Machine-learning estimates for possibly hypothetical materials (not calculations).

Fm-3m NiO(100) on F-43m LiAlGe(110) by ML-r2SCAN+rVV10 with HSE06 band edges -> valence offset (film less substrate) -2.1 eV
rhombohedral RbLaSe2(11-20) on a trigonal Nd2O2Se(01-11) substrate by ML-r2SCAN+rVV10 with HSE06 band edges (remark: 4f levels left out) -> valence offset (film less substrate) -0.1 eV
Fd-3m Si(100) on I-42m Cu2CdSnS4(001) by ML-r2SCAN+rVV10 with HSE06 band edges -> valence offset (film less substrate) 0.3 eV
rhombohedral Cs2O(0001) on a tetragonal Bi2O2Se(101) substrate by ML-r2SCAN+rVV10 with HSE06 band edges -> valence offset (film less substrate) 1.1 eV
Fm-3m SrTe(100) on P3221 SiO2(10-11), fit 3 by ML-r2SCAN+rVV10 with HSE06 band edges -> valence offset (film less substrate) 3.8 eV
rhombohedral NaN3(01-12) on a tetragonal CuGaSe2(101) substrate by ML-r2SCAN+rVV10 with HSE06 band edges -> valence offset (film less substrate) -1.9 eV
trigonal MgBr2(0001) on a GeTe2(110) (I-42d) substrate by ML-r2SCAN+rVV10 with HSE06 band edges -> valence offset (film less substrate) -2.8 eV
rhombohedral BaTiO3(11-20) on a tetragonal BaTiO3(100) substrate, coincidence cell 2 by ML-r2SCAN+rVV10 with HSE06 band edges -> valence offset (film less substrate) -0.4 eV
hexagonal SrAs(10-10) on a tetragonal CuGaS2(110) substrate by ML-r2SCAN+rVV10 with HSE06 band edges -> valence offset (film less substrate) 0.7 eV
wolframite-type InNbO4(010) on an orthorhombic Ba2PdF6(100) substrate by ML-r2SCAN+rVV10 with HSE06 band edges -> valence offset (film less substrate) 0.1 eV
rhombohedral La4Ti3O12(0001) on a rhombohedral KPrS2(0001) substrate by ML-r2SCAN+rVV10 with HSE06 band edges (remark: 4f levels left out) -> valence offset (film less substrate) -1.2 eV
tetragonal AlGaAs2(100) [zincblende (110)] on a cubic RbH(110) substrate, coincidence cell 3 by ML-r2SCAN+rVV10 with HSE06 band edges -> valence offset (film less substrate) 2.2 eV
P-421m BaS3(100) on P63mc MgTe(10-10), fit 2 by ML-r2SCAN+rVV10 with HSE06 band edges -> valence offset (film less substrate) -0.3 eV
cubic PrN(100) on an orthorhombic perovskite BaTiO3(100) substrate by ML-r2SCAN+rVV10 with HSE06 band edges (remark: 4f levels left out) -> valence offset (film less substrate) 2.0 eV
trigonal Pr2O2Se(01-11) on a cubic Cu3TaS4(100) substrate by ML-r2SCAN+rVV10 with HSE06 band edges (remark: 4f levels left out) -> valence offset (film less substrate) 0.5 eV
R-3c Al2O3(0001) on P3121 Te(10-10) by ML-r2SCAN+rVV10 with HSE06 band edges -> valence offset (film less substrate) -2.5 eV
orthorhombic RbO(011) on a cubic AlP(110) substrate by ML-r2SCAN+rVV10 with HSE06 band edges -> valence offset (film less substrate) 1.2 eV
Fm-3m CaS(100) on Pnnm RuSb2(110) by ML-r2SCAN+rVV10 with HSE06 band edges -> valence offset (film less substrate) -1.0 eV
tetragonal Rb2HgO2(001) on a cubic BaZrO3(100) substrate by ML-r2SCAN+rVV10 with HSE06 band edges -> valence offset (film less substrate) -0.8 eV
chalcopyrite MgGeAs2(001) on a cubic MgAl2O4(100) substrate by ML-r2SCAN+rVV10 with HSE06 band edges -> valence offset (film less substrate) 3.9 eV
P3121 Te(10-10) on Fm-3m CrN(100) by ML-r2SCAN+rVV10 with HSE06 band edges -> valence offset (film less substrate) 0.6 eV
orthorhombic LaFeO3(001) on a cubic Ge(110) substrate by ML-r2SCAN+rVV10 with HSE06 band edges -> valence offset (film less substrate) -3.0 eV
tetragonal BiOCl(001) on a cubic MgAl2O4(100) substrate by ML-r2SCAN+rVV10 with HSE06 band edges -> valence offset (film less substrate) 0.6 eV
rhombohedral RbYS2(10-14) on a monoclinic TaON(100) substrate by ML-r2SCAN+rVV10 with HSE06 band edges -> valence offset (film less substrate) 1.3 eV
F-43m GaAs(100) on Fd-3m Si(110), fit 3 by ML-r2SCAN+rVV10 with HSE06 band edges -> valence offset (film less substrate) 0.1 eV
Fm-3m BaF2(110) on P63/mmc InSe(0001), fit 2 by ML-r2SCAN+rVV10 with HSE06 band edges -> valence offset (film less substrate) -2.8 eV
hexagonal WS2(0001) on a hexagonal CdS(10-10) substrate by ML-r2SCAN+rVV10 with HSE06 band edges -> valence offset (film less substrate) 0.9 eV
I-42d AgAlTe2(101) on Fm-3m CaF2(111) by ML-r2SCAN+rVV10 with HSE06 band edges -> valence offset (film less substrate) 5.2 eV
tetragonal TeO2(101) on a cubic CuI(110) substrate by ML-r2SCAN+rVV10 with HSE06 band edges -> valence offset (film less substrate) -2.4 eV
6H SiC(0001)A on a triclinic HfZrO4(001) [baddeleyite (001)] substrate by ML-r2SCAN+rVV10 with HSE06 band edges -> valence offset (film less substrate) 2.3 eV
trigonal CaO2H2(0001) on a cubic RuSi(110) substrate by ML-r2SCAN+rVV10 with HSE06 band edges -> valence offset (film less substrate) -2.5 eV
orthorhombic MoO3(100) on a rhombohedral Fe2O3(01-12) substrate by ML-r2SCAN+rVV10 with HSE06 band edges -> valence offset (film less substrate) -1.7 eV